Estimates, from a fitted model

For each compound: ML-estimated band gap [eV]; ML-estimated thermal conductivity [W/(m K)]; ML-estimated enthalpy of formation [eV/atom]
CuIn0.3Al0.7S2: 2.58 1.96 -0.88
NdGdS3: 2.14 1.35 -2.34
Ba3Bi2TeO5: 1.40 1.12 -2.12
Pb0.95Sn0.05S (Fm-3m): 0.37 1.72 -0.50
Cs0.8K0.2SbSe2: 1.63 0.56 -0.75
ZrFe0.17Se1.9S0.1: 0.40 1.71 -1.44
NaInCr4O8: 2.65 5.2 -2.28
NdAgTeO: 2.11 1.53 -1.96
Ge0.8Sn0.2O2 (#136): 4.30 29.4 -1.98
Cd0.1In0.94Te0.06As0.9: 0.50 4.85 -0.27
RbFeBr4: 2.11 1.00 -1.17
FeNa2O7Tb3: 2.43 2.52 -2.98
La0.63Bi1.37S3: 1.07 0.69 -0.98
K0.01Sr0.99Te: 3.73 4.90 -1.97
Sr1.84Ba0.16MgP2 (#36): 1.85 1.47 -1.17
Cd3As1.2P0.8: 0.18 1.65 -0.18
Cs2PbGeBr6: 1.96 0.381 -1.33
CdS0.8F0.2: 2.37 2.32 -0.92
Bi2Te2.88S0.12: 0.20 1.15 -0.16
Cs2HgS2(H2O)2: 2.95 0.64 -0.94
Li2Mg3(SeO3)4: 5.54 2.04 -1.84
Sr2GaBiO5: 3.24 1.62 -2.38
Pb0.72Sn0.28S (#62): 1.10 0.57 -0.51
Na2SnSeO6 (Pnn2): 3.79 2.50 -1.58
K2LiNbS4: 3.03 1.20 -1.37
K2NdSn2S7 (#14): 2.23 0.90 -1.21
Na2CoSn2S6: 1.77 1.11 -0.77
TlOsS2: 0.62 4.32 -0.39
Ba6Ge7S20: 3.16 1.18 -1.31
CeCu3P2S8: 2.10 1.13 -0.78
Tl2SeBr6: 2.04 0.472 -0.54
Zn3Cu6Ge3Sb2Te15: 0.69 1.56 -0.23